Surrogate-model predictions

Task: estimate the estimated r²SCAN+rVV10 result for Pnma NiSi(001) on P63/mmc Zr(0001).
Answer: work of separation W_sep 4.5 J m-2

Task: estimate the estimated r²SCAN+rVV10 result for C2/m NbAs2(001) on I41md NbP(001).
Answer: work of separation W_sep 4.1 J m-2

Task: estimate the estimated r²SCAN+rVV10 result for the cubic yttrium monoselenide (100)/monoclinic hafnium triselenide (001) interface (remark: this method failed a lab check: work of separation).
Answer: work of separation W_sep 1.5 J m-2

Q: What does estimated r²SCAN+rVV10 give for Pm-3m TbHg(100) on Pnma GdGaO3(100) (remark: this method failed a lab check: work of separation)?
A: The work of separation W_sep is 2 J m-2.

Task: estimate the estimated r²SCAN+rVV10 result for the orthorhombic iron diphosphide (101)/cubic magnesium aluminate (100) interface.
Answer: work of separation W_sep 1.8 J m-2

Task: estimate the estimated r²SCAN+rVV10 result for ruthenium(0001) on magnesium silicon nitride (100) (β-NaFeO2 type) (remark: this method failed its lab check).
Answer: work of separation W_sep 2.6 J m-2

Task: estimate the estimated r²SCAN+rVV10 result for Ta(110) on B-ended ZrB2(0001) (aluminium diboride structure) (remark: this method has passed no lab check, and failed one on pairs that react).
Answer: work of separation W_sep 7.5 J m-2

Task: estimate the estimated r²SCAN+rVV10 result for the cubic yttrium dihydride (110)/tetragonal dicobalt boride (110) interface.
Answer: work of separation W_sep 3.3 J m-2